# Estimates from a network trained on simulations for possibly hypothetical materials (not calculations)

ML-r2SCAN+rVV10 gives the BaTaPO6(0 0 1) surface [Pmc21] a specific surface energy of 0.9 J/m².